Formula & Symmetry & System & Method & Result \\
\hline
(2$\bar{1}$$\bar{1}$2)-oriented Y$_{3}$CuO$_{5}$ surface & P31m & - & ML-DFT-r2SCAN & valence band maximum below the vacuum level 4.40 eV \\
RbSr$_{3}$Br$_{7}$ & C2/m & - & ML-r2SCAN+rVV10 & effective mass of a hole (m*$_{h}$) 4.3 m_e \\
Fe6Pt2C & Pnnm & - & ML-DFT-r2SCAN & bulk elastic modulus 190 GPa \\
SrS(100) grown on CuScO$_{2}$(11$\bar{2}$0) & - & - & ML-r2SCAN+rVV10 with HSE06 band edges & valence band offset of SrS with respect to CuScO$_{2}$ -0.11 eV \\
CsNaGaSb4P3 & Cmc21 & - & an ML model of a calculation of effective masses (r2SCAN on HSE06's structure, without spin-orbit coupling) & average effective mass of holes 0.80 m_e \\
CsSc3Te5 & C2/m & Te and Cs on each other's sites, charge: 0 & ML-r2SCAN+rVV10 & close anti-site pair energy 3.52 eV \\
(100)-oriented AcMgAgP$_{2}$ surface & P1 & - & ML-r2SCAN+rVV10 & surface formation energy 0.98 J/m^2 \\
(103)-oriented CaCo$_{2}$C$_{2}$ surface & I4/mmm & - & ML-DFT-r2SCAN & surface formation energy 1.59 J/m^2 \\